None of the values below was calculated or measured; each is a machine-learned estimate of what the named method would yield. Some random noise has been added.

In the ML-r²SCAN description of ScB2(10-11) (aluminium diboride type) covered first with C at a coverage of 0.50 ML and then with Au(001) (remark: not checked against measurements), the relaxed work of separation (cost per unit area of detaching the film, with the impurity on the more favourable face) is 1.1 J m⁻².
With exchange and correlation described by ML-r²SCAN+rVV10, the relaxed adhesion energy (work per area to split the interface, minimized over which surface keeps the impurity) for Fe(110) deposited over 4.6 atoms of B per square nanometre on SrF2(111) (fluorite type) (remark: this method failed a lab check: a work of adhesion's change between two substrates) is about 0.4 J m⁻².
What does ML-r²SCAN give for the relaxed work of separation of In(101) on VSi-terminated V3Si(001) (A15 type) with B at a dose of 3.7e14 cm^-2 between them (remark: not checked against measurements)? 1.7 J m⁻².
Entry for the Au(001)/Li2SiO3(100) (lithium metasilicate type) stack with 14.1 atoms/nm² of F between the layers (remark: not checked against measurements): ML-r²SCAN interfacial work of separation = 0.4 J m⁻².
[ML-r²SCAN] The film-substrate work of separation (including relaxation, with the impurity remaining on the surface where it is more stable) for Bi(0001) deposited over Ti at 2.33 monolayer coverage on Ga2O3(100) (β-gallia structure) (remark: not checked against measurements) is 1.00 J m⁻².
Our ML-r²SCAN estimate of the relaxed separation work (lower of the values for leaving the impurity on the film or on the substrate) for TiO2(101) (rutile structure) covered first with 8.0 atoms of Cl per square nanometre and then with Pd(111) (remark: not checked against measurements) is 0.0 J m⁻².
For the Cu(111)-on-Sr-terminated SrMoO3(001) (cubic perovskite type) interface carrying an amount of S equivalent to 0.20 ML (remark: this method has passed no lab check, and failed one on pairs that react), the film-substrate work of separation (including relaxation, with the impurity remaining on the surface where it is more stable) at the ML-r²SCAN+rVV10 level of theory is 1.7 J m⁻².
For an overlayer of Al3Sc(111) on Ta2C(0001) (anti-CdI2 type) with O at 2.8 atoms per nm² at the buried interface (remark: not checked against measurements), we find the ML-r²SCAN relaxed adhesion energy (work per area to split the interface, minimized over which surface keeps the impurity) to be 2.89 J m⁻².
In ML-r²SCAN, the relaxed film-substrate work of separation associated with a film of Mg(0001) on MgO(001) (rock salt type) with 11.4 atoms/nm² of Mn at the interface (remark: not checked against measurements) is 0.8 J m⁻².
The ML-r²SCAN+rVV10 value of the relaxed separation work (lower of the values for leaving the impurity on the film or on the substrate) for V(110) deposited over an amount of H equivalent to 0.38 ML on LaInO3(100) (orthorhombic perovskite type) (remark: this method failed a lab check: a work of adhesion's change between two substrates) is about 2.8 J m⁻².
Within ML-r²SCAN, the relaxed work of separation (cost per unit area of detaching the film, with the impurity on the more favourable face) for HfO2(-111) (baddeleyite structure) coated with TiAl(101), with Mg at an areal density of 2.3 nm^-2 at the boundary (remark: not checked against measurements) comes to 0.64 J m⁻².
If you need the interfacial work of separation for a layer of NiAl(110) on a substrate of MgF2(110) (rutile type) with B at an areal density of 8.8 nm^-2 sandwiched between them (remark: not checked against measurements), ML-r²SCAN gives 0.43 J m⁻².
According to ML-r²SCAN+rVV10, the relaxed adhesion energy (work per area to split the interface, minimized over which surface keeps the impurity) for the Cu(111)/ZrN(110) (rock salt type) interface with 3.4 Ti atoms per square nanometre (remark: this method has passed no lab check, and failed one on pairs that react) equals 2.56 J m⁻².
